Surrogate-model predictions for known or invented materials

crystal & functional & remark & predicted Tauc band gap [eV] \\
\hline
amorphous As19Ge8Hf26Se47 & ML-r2SCAN with HSE06's shift & a learned potential made the glass; this method failed a lab check & 1.80 \\